Surrogate-model predictions

[ML-HSE06] CuAu-I ordered InGaAs2, Cu atom occupying a Ga site paired with the In vacancy, an ordered alloy (remark: shallow levels aren't counted): depth of the 0/-1 level below the CBM = 0.42 eV
[ML-estimated HSE06] 3C-GaP, nearest-neighbour pair of a single P vacancy and Se occupying one P site: pair binding energy for a Fermi level at the conduction band's bottom = 0.77 eV
[ML-HSE06] w-AlN, interstitial N in the first coordination shell of Zn on the Al sublattice (remark: shallow levels aren't counted): transition level above valence band (+2/+1) = 0.92 eV
[surrogate HSE06] β-Ga2O3, nearest-neighbour configuration of Y at a site normally held by Ga and substitutional P on the Ga site: pair binding energy at total charge +2 = 0.22 eV
[ML-estimated HSE06] rutile TiO2, Ga on interstitial sites in charge state +1: activation energy for migration = 0.92 eV
[surrogate HSE06 hybrid DFT] 4H-silicon carbide (space group P63mc, hexagonal), pair made of a substitutional Mg impurity at the C site and a substitutional vanadium impurity at the C site: pairing energy for Mg_C^{••} + vanadium_C^{•} → (Mg_C-vanadium_C)^{•••} (isolated defects minus complex) = 0.37 eV
[ML-predicted HSE06] α-Al2O3, nitrogen atom occupying an oxygen site next to a potassium atom at an interstitial site (remark: shallow levels aren't counted): (+4/+3) level measured from the valence band maximum = 0.61 eV
[surrogate HSE06] rutile GeO2 (space group P42/mnm), Ag atom occupying a Ge site next to Zn in place of one Ge atom: binding energy (positive if they attract) (Ag_Ge(-3) + Zn_Ge(-2) → Ag_Ge–Zn_Ge(-5)) = -2.03 eV
[estimated HSE06] diamond-cubic Ge, Mg_Ge-Li_i complex: binding energy (positive if they attract) (Mg_Ge(-2) + Li_i(+1) → Mg_Ge–Li_i(-1)) = 0.71 eV
[surrogate HSE06] alpha-quartz SiO2, C on Si's site next to Zn on Si's site: stabilization energy of the pair in C_Si(0) + Zn_Si(-1) → C_Si–Zn_Si(-1) = 1.12 eV
[ML-predicted HSE06] diamond, S_i [-2]: rate-limiting migration barrier = 3.49 eV
[estimated HSE06] monoclinic ZrO2, first-neighbour pair formed by one Zn atom in place of a host Zr atom and a single H interstitial: energy gain upon Zn_Zr(-2) + H_i(+1) → Zn_Zr–H_i(-1) = 1.08 eV
[ML-estimated HSE06] polar orthorhombic HfO2, Cd at a site normally held by Hf adjacent to substitutional Zr on the Hf site: binding energy, neutral complex from neutral partners = 0.1 eV
[ML-HSE06] 2H-MoS2, Ga_Mo-Sc_Mo pair: binding energy associated with Ga_Mo(-1) + Sc_Mo(-1) → Ga_Mo–Sc_Mo(-2) = 0.04 eV
[ML-estimated HSE06] alpha-BeO, Nb substituting for Be in the first coordination shell of a single As atom replacing O: binding energy (attraction positive) for As_O(-1) + Nb_Be(-1) → As_O–Nb_Be(-2) = 0.86 eV
[surrogate HSE06] zinc-blende InP, F_i interstitial beside a vacancy on the In site (remark: shallow levels aren't counted): +1/0 level relative to the VBM = 0.33 eV
[ML-HSE06] c-BN, complex of substitutional C on the N sublattice and Na replacing a B atom: pair binding energy at total charge 0 = 1.86 eV
[ML-estimated HSE06] HfSiO4 (space group I41/amd), Y on Hf's site next to Zr on Si's site: energy released by the reaction Y_Hf(-1) + Zr_Si(-1) → Y_Hf–Zr_Si(-2) = -0.21 eV
[ML-predicted HSE06] BAs, -3 state of vacancy-assisted Li on B sites (with V_B), zinc-blende: rate-limiting migration barrier = 3.67 eV
[surrogate HSE06] zinc-blende CdTe (space group F-43m), nearest-neighbor pair of scandium at a cadmium site and substitutional carbon on the tellurium sublattice: fixed-charge binding energy (q = -1) = 0.8 eV
[ML-predicted HSE06] SnO (space group P4/nmm), Mo atom at an interstitial site carrying total charge +2, tetragonal: long-range migration barrier = 1.13 eV
[ML-predicted HSE06] wurtzite ZnO (space group P63mc), nearest-neighbour configuration of the Sc-on-Zn substitution and one Li atom in place of a host Zn atom: fixed-charge binding energy (q = 0) = 0.59 eV
[estimated r2SCAN] WS2 (space group P63/mmc), Hf(i) in charge state +4, bulk 2H: migration enthalpy = 1.54 eV
[estimated HSE06] HfZrO4 (space group Pc), nearest-neighbour configuration of Y at a site normally held by Hf and one P atom in place of a host Zr atom, an ordered alloy: binding energy with pair and constituents neutral = 4.53 eV
[surrogate HSE06] zinc-blende ZnTe, Be on the Zn sublattice and Be at a site normally held by Zn side by side: binding energy with the Fermi level at mid-gap = 0.03 eV
[ML-predicted HSE06] tetragonal SrTiO3, substitutional Mg on the Sr site paired with the S_O substitutional defect at nearest-neighbour distance: complex binding energy, Mg_Sr(0) + S_O(+4) → Mg_Sr–S_O(+4) = 0.85 eV
[ML-predicted HSE06] bixbyite Sc2O3, Nb on Sc's site next to P on Sc's site: binding energy of the pair in charge state -4 = 1.14 eV
[ML-HSE06] β-Si3N4, C-on-Si substitution directly beside C at a site normally held by N: defect-pair binding energy for C_N(-1) + C_Si(0) → C_N–C_Si(-1) = 1.34 eV
[estimated r2SCAN] hexagonal La2O3, C substituting O and migrating via a O vacancy carrying total charge -2: kinetic barrier to long-range diffusion = 2.09 eV
[surrogate HSE06] Si2N2O (space group Cmc21), single C atom replacing O directly beside the Fe_i defect: binding energy of the complex formed via C_O(-1) + Fe_i(0) → C_O–Fe_i(-1) = 1.88 eV